crystal  space group  system  functional  result
(20-21)-oriented hexagonal IrHoSb surface  P-62m  -  ML-RPBE  adsorption energy of HCOO by RPBE -2.63 eV
(100)-oriented tetragonal Al$_{8}$Rh$_{4}$Y surface  I4/mmm  -  ML-DFT (r2SCAN)  adsorption energy of H by r2SCAN -0.59 eV
Ba2Sr3Cu3Bi10Pt2  Pmn21  (110) surface  ML-DFT (r2SCAN)  adsorption energy of F by r2SCAN -1.59 eV
(001)-oriented tetragonal Cd$_{8}$Tl$_{4}$Sc$_{6}$Mg$_{3}$Hf$_{6}$Ba$_{3}$ surface  P-4m2  -  an ML model of the study of adsorption in HSE06+D4 (starting from r2SCAN's structures)  adsorption energy of H by HSE06+D4 -0.28 eV
(001)-oriented tetragonal Au$_{5}$Co$_{2}$U$_{2}$Ge$_{4}$ surface  I4/mmm  -  ML-RPBE  adsorption energy of COOH by RPBE 0.06 eV
(201)-oriented tetragonal GaTa$_{3}$ surface  P4/mmm  -  ML-RPBE  adsorption energy of C by RPBE 0.80 eV
(111)-oriented tetragonal ZnAl$_{2}$Ge surface  P4/mmm  -  ML-RPBE  adsorption energy of H by RPBE 0.17 eV
(100)-oriented B2 VFe surface  -  -  an ML model of the study of adsorption in HSE06 (starting from r2SCAN's structures)  adsorption energy of H by HSE06 -0.83 eV
Mg3CdO4  Pmn21  (010) surface  an ML model of the study of adsorption in HSE06+D4 (starting from r2SCAN's structures)  adsorption energy of H by HSE06+D4 -0.38 eV
(01-15)-oriented rhombohedral Sr$_{3}$Sb$_{2}$O$_{6}$ surface  R-3c  -  ML-DFT (r2SCAN)  adsorption energy of CH3 by r2SCAN 0.98 eV
(110)-oriented tetragonal Pt$_{2}$GaCo surface  P4/mmm  -  ML-DFT (r2SCAN)  adsorption energy of CO by r2SCAN -1.51 eV
(110)-oriented tetragonal MoTiZnO$_{6}$ surface  P4$_{2}$nm  -  ML-RPBE  adsorption energy of CO by RPBE -0.31 eV
(111)-oriented cubic Ru$_{2}$La surface  Fd-3m  -  ML-DFT (r2SCAN)  adsorption energy of NH3 by r2SCAN -0.94 eV
(110)-oriented tetragonal AgPt$_{4}$Mg$_{5}$ surface  P4/mmm  -  an ML model of the study of adsorption in HSE06+D4 (starting from r2SCAN's structures)  adsorption energy of H by HSE06+D4 -0.81 eV
(111)-oriented cubic AgPt$_{7}$ surface  Fm-3m  -  ML-RPBE  adsorption energy of C by RPBE 1.98 eV
(001)-oriented monoclinic RuMg$_{5}$ surface  C2/m  -  ML-RPBE  adsorption energy of OH by RPBE -1.46 eV
FeNiCu2  P4mm  (110) surface  an ML model of the study of adsorption in HSE06+D4 (starting from r2SCAN's structures)  adsorption energy of H by HSE06+D4 -0.68 eV
ZnGeP2  Pna21  (100) surface  ML-RPBE  adsorption energy of O by RPBE 0.46 eV
Mg3Cl20Si6  Fm-3m  (111) surface  ML-DFT (r2SCAN)  adsorption energy of NH3 by r2SCAN -0.98 eV
Al2NiAg  P4/mmm  (001) surface  an ML model of the study of adsorption in HSE06+D4 (starting from r2SCAN's structures)  adsorption energy of Cl by HSE06+D4 -1.46 eV
(001)-oriented tetragonal Ru$_{3}$CoZr$_{4}$ surface  P4/mmm  -  an ML model of the study of adsorption in HSE06 (starting from r2SCAN's structures)  adsorption energy of O by HSE06 -2.48 eV
(101)-oriented tetragonal Al$_{6}$PtBa surface  P4/mmm  -  an ML model of the study of adsorption in HSE06+D4 (starting from r2SCAN's structures)  adsorption energy of H by HSE06+D4 -0.59 eV
(0001)-oriented trigonal Ni$_{4}$Ra$_{3}$ surface  P-3m1  -  ML-RPBE  adsorption energy of H by RPBE -0.39 eV
ThGeO  Cmcm  (110) surface  ML-DFT (r2SCAN)  adsorption energy of H by r2SCAN -0.27 eV
NiIrSb2  Pnnm  (101) surface  an ML model of the study of adsorption in HSE06 (starting from r2SCAN's structures)  adsorption energy of CO by HSE06 -1.70 eV
(100)-oriented cubic AlCuNi$_{3}$ surface  Pm-3m  -  ML-RPBE  adsorption energy of H by RPBE -0.47 eV
Ni4Ca7  P-1  (112) surface  ML-RPBE  adsorption energy of OH by RPBE -1.97 eV
(100)-oriented monoclinic SrAg$_{2}$F$_{4}$ surface  P2$_{1}$/c  -  an ML model of the study of adsorption in HSE06 (starting from r2SCAN's structures)  adsorption energy of H2O by HSE06 -0.61 eV
(0001)-oriented trigonal Te$_{2}$As$_{2}$Pd$_{2}$Rh$_{3}$Au$_{6}$ surface  P-3m1  -  ML-DFT (r2SCAN)  adsorption energy of N by r2SCAN 2.68 eV
La2MgAl4Pt12N2  P42/mnm  (211) surface  ML-RPBE  adsorption energy of N by RPBE 0.26 eV
Ga4TiO8  C2/m  (001) surface  an ML model of the study of adsorption in HSE06+D4 (starting from r2SCAN's structures)  adsorption energy of OH by HSE06+D4 1.47 eV
(110)-oriented cubic RuFeSc$_{2}$ surface  Fm-3m  -  an ML model of the study of adsorption in HSE06 (starting from r2SCAN's structures)  adsorption energy of S by HSE06 -3.34 eV